* non-crystalline Se0.49Si0.24Sb0.22Te0.05: ML-DFT (r2SCAN) (remark: a learned potential made the glass) total dielectric constant (electronic + ionic) 12
* non-crystalline Te0.8Nb0.1Ti0.1O2.05: ML-DFT (r2SCAN) (remark: a learned potential made the glass) total dielectric constant (electronic + ionic) 25
* non-crystalline La0.63Si0.23W0.14O1.82: ML-DFT (r2SCAN) (remark: a learned potential made the glass) total dielectric constant (electronic + ionic) 18
* non-crystalline Ta0.54Si0.21La0.2Ti0.05O2.17: ML-DFT (r2SCAN) (remark: a learned potential made the glass) total dielectric constant (electronic + ionic) 16
* non-crystalline Si0.47Zr0.38Al0.15O1.93: ML-DFT (r2SCAN) (remark: a learned potential made the glass) total dielectric constant (electronic + ionic) 9
* non-crystalline Al0.49Ge0.31B0.2O1.66: ML-DFT (r2SCAN) (remark: a learned potential made the glass) total dielectric constant (electronic + ionic) 7.3
* silicon boron barium yttrium oxide glass (B/(Si+B+Ba+Y) = 0.09, Ba/(Si+B+Ba+Y) = 0.08, Y/(Si+B+Ba+Y) = 0.03): ML-DFT (r2SCAN) (remark: a learned potential made the glass) total dielectric constant (electronic + ionic) 5.1
* amorphous S75Ge18P7 oxide: ML-DFT (r2SCAN) (remark: a learned potential made the glass) total dielectric constant (electronic + ionic) 6.1
* non-crystalline Ta0.75Ba0.15Hf0.1O2.23: ML-DFT (r2SCAN) (remark: a learned potential made the glass) total dielectric constant (electronic + ionic) 18
* non-crystalline Si0.82Al0.1Mg0.08O1.87: ML-DFT (r2SCAN) (remark: a learned potential made the glass) total dielectric constant (electronic + ionic) 4.4
* non-crystalline Zr0.34Si0.27Al0.25Ba0.14O1.74: ML-DFT (r2SCAN) (remark: a learned potential made the glass) total dielectric constant (electronic + ionic) 12
* amorphous Ti62Si15V14Ga9 oxide: ML-DFT (r2SCAN) (remark: a learned potential made the glass) total dielectric constant (electronic + ionic) 20
* non-crystalline Al0.87Y0.13Ox: ML-DFT (r2SCAN) (remark: a learned potential made the glass) total dielectric constant (electronic + ionic) 10
* non-crystalline Ge0.34W0.28In0.21Se0.17: ML-DFT (r2SCAN) (remark: a learned potential made the glass) total dielectric constant (electronic + ionic) 23
* non-crystalline aluminum silicon boron oxynitride (Al0.5Si0.26B0.24O0.652N0.652): ML-DFT (r2SCAN) (remark: a learned potential made the glass) total dielectric constant (electronic + ionic) 8
* non-crystalline La0.53Hf0.42Y0.05O1.71: ML-DFT (r2SCAN) (remark: a learned potential made the glass) total dielectric constant (electronic + ionic) 23
* non-crystalline Bi0.68Si0.19Nb0.13O1.72: ML-DFT (r2SCAN) (remark: a learned potential made the glass) total dielectric constant (electronic + ionic) 24
* non-crystalline Ga0.43Ge0.3Se0.27: ML-DFT (r2SCAN) (remark: a learned potential made the glass) total dielectric constant (electronic + ionic) 18
* non-crystalline La0.57Hf0.38Al0.05O1.69: ML-DFT (r2SCAN) (remark: a learned potential made the glass) total dielectric constant (electronic + ionic) 22
* amorphous Si45Fe29Zr26 oxynitride with 11% N: ML-DFT (r2SCAN) (remark: a learned potential made the glass) total dielectric constant (electronic + ionic) 11
* non-crystalline Zr0.39Ti0.33Si0.28Ox: ML-DFT (r2SCAN) (remark: a learned potential made the glass) total dielectric constant (electronic + ionic) 16
* amorphous Bi62Pb23Zn15 oxide: ML-DFT (r2SCAN) (remark: a learned potential made the glass) total dielectric constant (electronic + ionic) 22
* amorphous Sn40Si21Co19W20 oxide: ML-DFT (r2SCAN) (remark: a learned potential made the glass) total dielectric constant (electronic + ionic) 10
* non-crystalline Al0.47B0.25Ca0.17Si0.11O1.47: ML-DFT (r2SCAN) (remark: a learned potential made the glass) total dielectric constant (electronic + ionic) 7.2